Surrogate-model predictions

Fm-3m Co2MnGa(110) on Pbca PdSe2(001) by ML-r2SCAN+rVV10 (remark: this method failed a lab check: work of separation) → work of separation 1.72 J/m²
TiSi2(010) [Cmcm]/Ti(10-10) [P6_3/mmc] stack by ML-r2SCAN+rVV10 → work of separation 4.78 J/m²
PdAs2(111) [Pa-3]/Bi4Te3(10-14) [R-3m] stack by ML-r2SCAN+rVV10 (remark: this method failed a lab check: work of separation) → work of separation 1.31 J/m²
LuS(100) [Fm-3m]/ZrPtGe(100) [Pnma] stack by ML-r2SCAN+rVV10 → work of separation 2.27 J/m²
I4/mcm CuAl2(110) on P-3m1 Sb2Te(0001) by ML-r2SCAN+rVV10 → work of separation 0.86 J/m²
I4/mmm Y2BiO2(001) on Pm-3m SrTiO3(100) by ML-r2SCAN+rVV10 (remark: this method failed a lab check: work of separation) → work of separation 2.88 J/m²
Zr9S2(001) [I4_1/amd]/Lu2O3(100) [Ia-3] stack by ML-r2SCAN+rVV10 (remark: this method failed a lab check: work of separation) → work of separation 2.32 J/m²
Ir(111) deposited on BaO-terminated BaZrO3(001) by ML-r2SCAN+rVV10 (remark: this method failed a lab check: a work of adhesion's change between two substrates) → work of separation 0.94 J/m²